ML-r²SCAN+U predicts that the (201) surface of BaNi2F6 [Pnma] has a surface energy γ of 0.64 J m⁻².